Predictions of a model fitted to DFT for known or invented materials (not simulated directly)

compound  space group  functional  ρ(300 K) [μΩ cm]
Nb<sub>2</sub>ZnAl<sub>5</sub>  Pmm2  ML-DFT (r2SCAN)  15.5
NiSi  Pm-3m  ML-DFT (r2SCAN)  24.2
Ba<sub>2</sub>MnFe<sub>2</sub>B  Pm  ML-DFT (r2SCAN)  116
Ni3AlZn2  P6/mmm  ML-DFT (r2SCAN)  7.5
Sc4S3  Cmmm  ML-DFT (r2SCAN)  46.3
Cr<sub>4</sub>Si<sub>3</sub>  C2/m  ML-DFT (r2SCAN)  103
Ir2P  Pnma  ML-DFT (r2SCAN)  52
ScCo<sub>2</sub>Rh<sub>2</sub>S<sub>4</sub>  P-43m  ML-PBEsol + spin-orbit coupling  107
Ca<sub>2</sub>IrIn<sub>8</sub>  P4/mmm  ML-PBEsol + spin-orbit coupling  19.0
EuGa<sub>2</sub>Al<sub>2</sub>  I4/mmm  ML-DFT (PBEsol)  19.9
AgNbGa<sub>2</sub>  P4/mmm  ML-DFT (r2SCAN)  10.8
Ca<sub>22</sub>Mg<sub>6</sub>Ni<sub>4</sub>Te<sub>6</sub>Ru<sub>3</sub>  P-62m  ML-PBEsol + spin-orbit coupling  90
Zn9Ga3Mo18W7N14  R3  ML-DFT (r2SCAN)  71
CaIn<sub>4</sub>  Imma  ML-DFT (PBEsol)  25.0
Mn<sub>3</sub>Rh<sub>4</sub>Ni  I4/mmm  ML-DFT (PBEsol)  19.2
MnSb<sub>3</sub>  Pnma  ML-PBEsol + spin-orbit coupling  92
LaCo<sub>2</sub>Ga  R-3m  ML-DFT (r2SCAN)  41.8
ZrAs<sub>2</sub>B<sub>2</sub>C  I4/mmm  ML-PBEsol + spin-orbit coupling  28.0
Zr<sub>5</sub>PdSb<sub>3</sub>  P6<sub>3</sub>/mcm  ML-DFT (r2SCAN)  67
FeCo<sub>6</sub>Pt  C2/m  ML-DFT (r2SCAN)  6.3
ordered RuBr<sub>1.5</sub>Cl<sub>1.5</sub>  Pm  ML-DFT (PBEsol)  119
CuGaGe  F-43m  ML-DFT (PBEsol)  10.6
YTiZn4CuNi4Pd  Cmmm  ML-DFT (r2SCAN)  22.1
Y<sub>3</sub>Cu<sub>3</sub>W<sub>3</sub>O<sub>10</sub>  Pm  ML-DFT (r2SCAN)  48